Output of a DFT surrogate for known or invented materials (not simulated directly).

We ran ML-r2SCAN on Si0.45Nb0.29B0.26O1.593N0.281 glass (remark: a learned potential made the glass) and found that its εs is 7.5.

When 53.6Sc2O3-25Ta2O5-21.4HfO2 glass (mol%) is calculated with ML-r2SCAN (remark: a learned potential made the glass), the εs is 20.7.

We ran ML-r2SCAN on amorphous Sn52Zn35Ta13 oxide (remark: a learned potential made the glass) and found that its εs is 15.5.

When Sb7Sn5Se88 glass is calculated with ML-r2SCAN (remark: a learned potential made the glass), the εs is 11.4.